ML estimates for real and hypothetical materials (not first-principles results)

tetragonal Hf2CoGe (P4/mmm, No. 123)
functional: ML-DFT (r2SCAN)
enthalpy of formation: -0.45 eV/atom

monoclinic C17H15NS (P21, No. 4)
functional: ML-r²SCAN and r²SCAN+rVV10
low-frequency dielectric constant: 3.81

NaErF4 (I41/amd), (110) surface
functional: ML-DFT (r2SCAN)
remark: 4f levels left out
VBM depth below vacuum: 8.83 eV

tetragonal Ca2AsO3N (P-42m, No. 111)
functional: ML-hybrid DFT (HSE06)
estimated E_g: 4.21 eV

amorphous Hf0.5Nb0.27Si0.23O2.135
functional: ML-r²SCAN+rVV10
remark: a learned potential made the glass
ΔE_form: -3.28 eV/atom

orthorhombic Rb2LiCaBr5 (Cmc21, No. 36)
functional: ML-r²SCAN+rVV10
valence-band hole effective mass: 4.6 m_e

interface between crystalline Zr3MgN4 and amorphous HfO2, with 4.5 O/nm² at the interface
functional: ML-DFT (r2SCAN)
remark: a learned potential made the glass
unrelaxed work of separation: 4.93 J/m2

RhAs contact to ZnSe (001)
functional: ML-r²SCAN with HSE06 band edges
remark: this method failed a lab check
electron barrier height: 1.30 eV

orthorhombic K3Na3TiCoH10 (Pban, No. 50)
functional: ML-hybrid DFT (HSE06)
electronic part of the relative permittivity (ε_el): 3.24

ML arsenene in contact with Au (111)
functional: ML-r²SCAN+rVV10
unrelaxed work of separation W_sep: 0.85 J/m2

monoclinic Ca3PbS4 (Cm, No. 8), at 300 kelvin
functional: ML-DFT (r2SCAN)
lattice thermal conductivity κ_l in the absence of isotopic disorder: 2.53 W/(m K)

amorphous Ti87Pb13 oxide
functional: ML-r²SCAN+rVV10
remark: a learned potential made the glass
tensile modulus: 103 GPa

Mg2Cd3Se5 (I-4m2), Ag on Mg's site, in the growth that favours it most
functional: ML-r²SCAN+rVV10 with HSE06 band edges
remark: further charges may be stable
defect formation energy at mid-gap: 0.58 eV

tetragonal Pt5TlP (P4/mmm, No. 123)
functional: ML-DFT (r2SCAN)
bulk modulus K: 210 GPa

hexagonal Eu(ClO4)3(0001) surface (P63/m, No. 176)
functional: ML-DFT (r2SCAN)
VBM depth below vacuum: 8.71 eV

trigonal In11Al6Si(0001) surface (P-3, No. 147)
functional: an ML model of the study of adsorption in HSE06+D4 (starting from r²SCAN+rVV10's structures)
adsorption energy ΔE_O calculated with HSE06+D4: -0.10 eV